Surrogate-model predictions

At the surrogate r2SCAN+rVV10 level, I4/mcm Mo5Si3(101) on P42/mnm TiO2(101) (remark: this method failed a lab check: work of separation) shows a work of separation of 2.25 J/m².

According to surrogate r2SCAN+rVV10, P4/mmm FePd(001) on P-3c1 Mg4Nb2O9(0001) (remark: this method failed a lab check: work of separation) has a work of separation of 1.51 J/m².

At the surrogate r2SCAN+rVV10 level, hexagonal Cr2AlC(0001) deposited on rhombohedral Ga2O3(0001) (remark: this method failed a lab check: work of separation) shows a work of separation of 2.99 J/m².

According to surrogate r2SCAN+rVV10, Fm-3m PbF2(111) on P-3m1 Tm2O2S(0001) has a work of separation of 0.97 J/m².

At the surrogate r2SCAN+rVV10 level, cubic LaPt2(110) deposited on cubic Pt(110) shows a work of separation of 4.43 J/m².

According to surrogate r2SCAN+rVV10, tetragonal CoF2(110) deposited on cubic TmNiSb(100) has a work of separation of 1.41 J/m².

At the surrogate r2SCAN+rVV10 level, Fm-3m CsH(110) on I-42d ZnGeAs2(110) shows a work of separation of 0.64 J/m².

At the surrogate r2SCAN+rVV10 level, cubic LuPd(111) deposited on monoclinic AsS2(100) (remark: this method failed a lab check: work of separation) shows a work of separation of 3.82 J/m².

According to surrogate r2SCAN+rVV10, hexagonal WN(10-12) deposited on orthorhombic Sb2S3(100) (remark: this method failed a lab check: work of separation) has a work of separation of 2.4 J/m².

According to surrogate r2SCAN+rVV10, tetragonal TaRu(101) deposited on cubic TiIr3(110) has a work of separation of 5.63 J/m².

At the surrogate r2SCAN+rVV10 level, tetragonal BaHBr(001) deposited on HfO2(001) [Pbca] shows a work of separation of 0.76 J/m².

According to surrogate r2SCAN+rVV10, cubic VN(100) deposited on hexagonal TiB2(10-11) has a work of separation of 2.41 J/m².